At the ML-r2SCAN+rVV10 level, the RhSi (110)–Cu (111) interface (remark: this method failed a lab check) shows an interfacial work of separation of 2.98 J/m^2. According to ML-r2SCAN+rVV10, the Bi<sub>2</sub>O<sub>3</sub> (−101)–W (110) interface (remark: this method failed a lab check) has an interfacial work of separation of 2.29 J/m^2. At the ML-r2SCAN+rVV10 level, the W-terminated W<sub>2</sub>B (001)–CuPd (110) interface (remark: this method failed a lab check) shows an interfacial work of separation of 4.79 J/m^2. According to ML-r2SCAN+rVV10, the Li<sub>2</sub>CO<sub>3</sub> (001)–In (101) interface (remark: this method failed a lab check) has an interfacial work of separation of 0.29 J/m^2. According to ML-r2SCAN+rVV10, the BeO (11−20)–Pb (111) interface (remark: this method failed a lab check) has an interfacial work of separation of 0.33 J/m^2. According to ML-r2SCAN+rVV10, the BaF<sub>2</sub> (110)–Cu (111) interface (remark: this method failed a lab check) has an interfacial work of separation of 0.38 J/m^2. According to ML-r2SCAN+rVV10, the MoC (10−11)–Bi (0001) interface (remark: this method failed a lab check) has an interfacial work of separation of 1.30 J/m^2. At the ML-r2SCAN+rVV10 level, the BaSO<sub>4</sub> (001)–Cu (111) interface (remark: this method failed a lab check) shows an interfacial work of separation of 0.45 J/m^2. According to ML-r2SCAN+rVV10, the WSi-terminated W<sub>5</sub>Si<sub>3</sub> (110)–Fe (110) interface (remark: this method failed a lab check) has an interfacial work of separation of 4.70 J/m^2. At the ML-r2SCAN+rVV10 level, the zinc blende-structured BN (110)–Ir (111) interface (remark: this method failed a lab check) shows an interfacial work of separation of 1.88 J/m^2. According to ML-r2SCAN+rVV10, the LaScO<sub>3</sub> (001)–Tl (0001) interface (remark: this method failed a lab check) has an interfacial work of separation of 0.58 J/m^2. At the ML-r2SCAN+rVV10 level, the TaSi<sub>2</sub> (11−21)–Pt (111) interface (remark: this method failed a lab check) shows an interfacial work of separation of 4.80 J/m^2.